Output of a DFT surrogate for real and hypothetical materials (not calculations)

Al2SeO6 [I4_1/acd, tetragonal] by ML-HSE06 hybrid DFT => predicted band gap 4.02 eV
GdZr6TaO16 [I-4m2], at 300 K by ML-r2SCAN meta-GGA => isotopically pure lattice thermal conductivity 2.17 W/(m K)